Crystal & Space group & Theory & Remark & Result \\
\hline
NbVO$_{5}$ & P4/n & ML-r2SCAN+U & - & electronic contribution to the dielectric constant 5.06 \\
B$_{2}$Al$_{5}$ & P$\bar{6}$ & ML-r2SCAN & - & average linear thermal expansivity at T = 300 K 11.8 10⁻⁶/K \\
amorphous As$_{33}$Sb$_{8}$Te$_{46}$Se$_{13}$ & - & ML-r2SCAN+D3 & a learned potential made the glass & predicted band gap (tail states excluded) 1.08 eV \\
monolayer ZrS3 on VS2 & - & ML-r2SCAN+rVV10 & - & work per unit area to rigidly separate the interface 0.29 J m⁻² \\